# Predictions of a model fitted to DFT for known or invented materials

tetragonal Ga6IrLa in P4/mmm
functional: ML-DFT-r2SCAN
E_form: -0.58 eV/atom